Approximate values from a learned model.

Within ML-RPBE, the (311) surface of CaAl2O4 (Fd-3m) is found to have an E_ads(O) from RPBE of 1.34 eV. Within ML-r²SCAN, As and Pd on each other's sites in As1 Pd2 (P4/nmm) (charge: 0) is found to have a site-exchange energy for two neighboring atoms of 2.18 eV. Within ML-PBEsol, Ca6 N14 Zr7 (R-3) is found to have a G of 103 GPa. Within ML-r2SCAN and r2SCAN+rVV10, O6 Sn1 Te2 (C2/m) is found to have a total (electronic + ionic) dielectric constant of 16.0. A Cl-for-S substitution (Cl_S) in Ag1 In3 S8 Y2 (P-42m) was studied in an ML model of the study of a defect (r2SCAN+rVV10, against HSE06's band edges) (remark: further charges may be stable), where its formation energy of the defect with the Fermi level at mid-gap, under growth conditions that favour it equals 0.20 eV. Within ML-r²SCAN, phosphorus in hexagonal close-packed cobalt at 850 K is found to have a ΔG_seg at grain boundaries of -0.76 eV. Within ML-RPBE, the (51-1) face of Al2 Pd8 Pt1 (C2/m) is found to have an E_ads(H) from RPBE of -0.43 eV. a Cd3Sr/a-Al2O3 stack was studied in ML-r²SCAN (remark: a learned potential made the glass; this method failed a lab check), where its effective workfunction Φ_eff equals 3.37 eV. Pna21 MgGeN2(100) on Pm-3m LaAlO3(110) was studied in ML-r2SCAN+rVV10 (remark: this method failed a lab check), where its work of separation equals 1.96 J/m2. Ge7 Sn1 Zr8 (P-1) was studied in ML-r2SCAN, quasi-harmonic to first order, where its r²SCAN orientation-averaged coefficient of linear thermal expansion at 300 K equals 9.2 10⁻⁶/K. Within ML-r²SCAN, the (01-1) face of Fe2 Mg3 O11 V2 (P-1) (from the bulk band edges) is found to have an ionization energy of 7.31 eV. Within ML-HSE06, F1 Fr1 O2 S1 (P2_1/m) is found to have an estimated band gap of 5.60 eV.